RaAs₈ in #2, cobalt replacing radium
functional: ML-r2SCAN with HSE06 band edges
remark: further charges may be stable
transition level below conduction band (+1/0): 0.97 eV

ZnRh2Se4 in Fd-3m, Cl on Se's site
functional: ML-r2SCAN with HSE06 band edges
remark: further charges may be stable
transition level below conduction band (+1/0): 0.08 eV

cadmium diphosphide in #33, oxygen replacing phosphorus
functional: ML-r2SCAN with HSE06 band edges
remark: further charges may be stable
transition level below conduction band (+1/0): 1.01 eV

As2Te3 in C2/m, O on As's site
functional: ML-HSE
remark: further charges may be stable
transition level below conduction band (+1/0): 0.40 eV

CuSc₂TeO₆ in #62, protactinium replacing scandium
functional: ML-HSE
remark: further charges may be stable
transition level below conduction band (+1/0): 0.79 eV

AgBaS2 in P3m1, La on Ba's site
functional: ML-HSE
remark: further charges may be stable
transition level below conduction band (+1/0): 0.08 eV

Cu₂HgSiTe₃S in #8, lanthanum replacing mercury
functional: ML-r2SCAN+rVV10 with HSE06 band edges
remark: further charges may be stable
transition level below conduction band (+1/0): 0.01 eV

aluminum nitride in #136, titanium replacing aluminum
functional: ML-r2SCAN with HSE06 band edges
remark: further charges may be stable
transition level below conduction band (+1/0): 1.68 eV